Estimates, from a fitted model

# ML-estimated Debye temperature [kelvin]; ML-estimated thermal conductivity [W/m·K]; ML-estimated melting temperature [K]; ML-estimated formation enthalpy [eV/at.]
Fe0.7Ga0.3 = 382 20.6 1430 -0.13
Pd3Si16W4 = 521 20.2 1669 -0.30
BaAg2SnSe2S2 = 172 0.478 1123 -0.86
Fe2.5Ni0.5P = 408 6.0 1325 -0.40
RuC2 = 732 67 2015 0.26
In2Au0.6Ag0.4 = 166 68 669 -0.18
Pb2Sr (I4/mcm) = 142 12.9 1040 -0.47
Al0.97FeGa2.03 = 434 5.4 1095 -0.24
BCeNi3 = 322 8.9 1455 -0.48
Sn0.15Te0.6Pb0.85Se0.4 = 174 0.92 1132 -0.40
CaCoS2 = 323 2.33 1538 -1.38
S0.2Te0.8 = 153 1.28 639 0.00
Mn0.6Zn0.4 = 379 19.6 1228 -0.09
Bi2K2O4S2Y = 248 1.34 1221 -1.83
Ca2Cu2O7TaTl = 376 2.16 1626 -2.24
Hf2O7Sm2 = 459 1.96 2625 -3.84